Estimates, from a fitted model

For each compound: ML-estimated coefficient of thermal conductivity [W/(m K)]; ML-estimated Knoop hardness [GPa]; ML-estimated shear modulus [GPa]; ML-estimated volume per atom [Å^3]
ClFMn: 2.47 1.3 20.8 17.69
B3Ir: 26.7 22 131 8.56
FeSeSi: 10.4 6.9 91 15.05
NiS8V4: 2.47 4.9 42.4 16.18
Ba2.6La0.001F0.4: 3.38 0.52 5.3 57.6
K0.95Rb0.05Cl: 4.10 0.10 9.1 31.6
Al2C2O7: 5.6 6.9 68 9.73
monoclinic IrO4Rb4 (C2/m, monoclinic): 1.19 2.4 13.8 21.2
Ga4Se7Sr: 0.70 3.7 20.5 25.4
RhSnTe3: 1.56 2.0 18.8 27.2
AgCdP: 1.64 1.8 30.3 19.31
NaHg3SbO6: 1.49 3.1 28.0 14.50
LiY0.29Sc0.71F4: 4.16 3.1 33.8 11.54
CsF0.65Cl0.35: 0.61 0.38 9.4 30.5
ZnO0.9S0.1: 11.2 4.1 42.4 12.78
FMnSbSr: 3.40 2.7 26.4 22.6
PdCl4: 3.26 1.2 7.8 24.2
Zn0.45Cd0.55Se: 3.28 1.2 20.2 25.6
Ba3Cs4Fe2S14Sn3: 0.69 1.7 12.3 30.4
AgInMo2O8: 1.69 4.5 28.3 13.01
AgRb: 13.1 0.45 4.86 39.6
As2BeSn: 11.1 6.0 43.4 21.8
AsEr6NO22Si6: 2.54 10 66 12.50
Im-3 NiSb3: 20.4 4.3 39.9 23.1